Rough figures, taken from calculations and perturbed at random

The nearest-neighbour pair of substitutional W on the In site and one Ge atom in place of a host In atom in bixbyite In2O3 was studied in approximate HSE06, where its neutral binding energy equals -0.62 eV. Within approximate HSE06, Cu on Zn's site next to N on O's site in zincite (ZnO) is found to have a binding energy of the pair in charge state 0 of 0.43 eV. The interstitial In atom in the +1 charge state in Si3N4 (β-phase) was studied in approximate HSE06, where its migration enthalpy (along [0 0 1]) equals 0.41 eV. The W_Hf-H_i pair in Hf0.5Zr0.5O2 in hafnia's polar orthorhombic form, with Hf and Zr in alternate (001) planes was studied in approximate HSE06, where its binding energy for E_F pinned at mid-gap equals -0.26 eV. Within approximate HSE06, a complex of Na in place of one Zn atom and a S vacancy in zinc-blende ZnS is found to have a pair binding energy (Na_Zn(-1) + v_S(0) → Na_Zn–v_S(-1)) of 0.75 eV. He_i carrying total charge 0 in BN (hexagonal) was studied in approximate HSE06, where its activation energy for migration (within the (0 0 1) plane) equals 0.74 eV. Within approximate HSE06, a vacancy of O next to a vacancy of O in orthorhombic Si2N2O is found to have a neutral complex dissociation energy of -0.2 eV. Within approximate HSE06, Cl on C's site next to a vacancy of Si in 4H-SiC (space group P63mc) (remark: v_Si can rearrange into a lower defect) is found to have a charge-neutral pair binding energy of 7.61 eV. Within approximate HSE06, La on Ca's site next to interstitial F in CaF2 (space group Fm-3m) (remark: the host may rearrange around La_Ca–F_i(-1)) is found to have a transition level below conduction band (0/-1) of 0.69 eV. Within approximate HSE06, Sr on Hf's site next to a vacancy of O in monoclinic HfO2 is found to have a binding energy (positive if they attract) (Sr_Hf(-2) + v_O(+2) → Sr_Hf–v_O(0)) of 1.84 eV. Within approximate HSE06, a vacant Ga site beside a Be atom occupying a Ga site in In0.5Ga0.5As, with In and Ga in alternate (001) planes (the real alloy is mostly random) (remark: Be_Ga–v_Ga(-1) can rearrange into a lower defect; Be_Ga–v_Ga can rearrange into a lower defect) is found to have a -1/-2 level relative to the VBM of 0.31 eV. Within approximate HSE06, Ge on the Si site beside F at an O site in α-quartz SiO2 (space group P3221) is found to have a binding energy with the Fermi level at the valence band's top of 0.31 eV. Within approximate r2SCAN, Zn_Ru–V_Ru pair in Ru (space group P63/mmc) (hcp) is found to have a migration barrier (in all three dimensions) of 2.34 eV. Within approximate HSE06, the first-neighbour pair formed by a single Ge vacancy and a single P atom replacing Ge in hexagonal GeO2 (remark: P_Ge–v_Ge(-3) may not be converged; P_Ge–v_Ge can rearrange into a lower defect; v_Ge(-4) may not be converged; v_Ge can rearrange into a lower defect) is found to have a stabilization energy of the pair in P_Ge(+1) + v_Ge(-4) → P_Ge–v_Ge(-3) of 2.86 eV. Within approximate HSE06, a complex of indium substituting for germanium and sulfur replacing a germanium atom in diamond-cubic Ge is found to have a neutral binding energy of 1.09 eV. The Cl_O-V_O pair in monoclinic ZrO2 (space group P21/c) was studied in approximate HSE06, where its +3/+2 thermodynamic level (from VBM) equals 3.61 eV.